rubidium molybdate (Pnma) / ML-DFT (r2SCAN) / lower limit of lattice thermal conductivity: 0.495 W/(m K)
SrCaZn2Sn2 (R-3m) / ML-DFT (r2SCAN) (remark: probably metallic, and in good metals electrons carry most of the heat) / lower limit of lattice thermal conductivity: 0.579 W/(m K)
C4H12AlLi (Fdd2) / ML-DFT (r2SCAN) / lower limit of lattice thermal conductivity: 0.99 W/(m K)
Ru₃AlGa₂ (P4/mmm) / ML-DFT (r2SCAN) (remark: probably metallic, and in good metals electrons carry most of the heat) / lower limit of lattice thermal conductivity: 1.27 W/(m K)